# A fitted model's guesses for known or invented materials (not calculations)

When cubic Co₂MnSi(110) on a chalcopyrite-type CuPN₂(101) substrate is calculated with ML-r2SCAN+rVV10 (remark: this method failed a lab check), the interfacial work of separation is 2.71 J m-2. When hexagonal AuSn(101̄1) on a cubic ZrN(100) substrate is calculated with ML-r2SCAN+rVV10 (remark: this method failed a lab check), the interfacial work of separation is 1.82 J m-2. When hexagonal Ru(0001) on a monoclinic Ga₂O₃(100) substrate is calculated with ML-r2SCAN+rVV10 (remark: this method failed a lab check), the interfacial work of separation is 1.31 J m-2. We ran ML-r2SCAN+rVV10 on C-type Lu₂Si₂O₇(010) on a t-ZrO₂(100) substrate, lattice match 2 (remark: this method failed a lab check) and found that its interfacial work of separation is 2.39 J m-2. When cubic BaF₂(111) on a tetragonal LaOF(101) substrate is calculated with ML-r2SCAN+rVV10 (remark: this method failed a lab check), the interfacial work of separation is 0.94 J m-2. When trigonal AlPO₄(101̄0) on a pyroxene-type BiGaO₃(001) substrate is calculated with ML-r2SCAN+rVV10 (remark: this method failed a lab check), the interfacial work of separation is 1.07 J m-2. We ran ML-r2SCAN+rVV10 on cubic Fe(110) on a rutile-type IrO₂(100) substrate (remark: this method failed a lab check) and found that its interfacial work of separation is 4.26 J m-2. When monoclinic MgWO₄(111̄) on an orthorhombic Ag₃Sn(001) substrate is calculated with ML-r2SCAN+rVV10 (remark: this method failed a lab check), the interfacial work of separation is 0.61 J m-2. We ran ML-r2SCAN+rVV10 on cubic FeRh(110) on a cubic CdS(110) substrate (remark: this method failed a lab check) and found that its interfacial work of separation is 1.70 J m-2. When hexagonal Zr₃Al₃C₅(0001) on a tetragonal TaO₂(110) substrate is calculated with ML-r2SCAN+rVV10 (remark: this method failed a lab check), the interfacial work of separation is 2.20 J m-2. When Cmcm ZrSi2(010) on P63/mmc Ru(10-10) is calculated with ML-r2SCAN+rVV10 (remark: this method failed a lab check), the interfacial work of separation is 5.30 J m-2. When hexagonal NiAs(101̄1) on a tetragonal CoGa₃(111) substrate is calculated with ML-r2SCAN+rVV10 (remark: this method failed a lab check), the interfacial work of separation is 2.39 J m-2.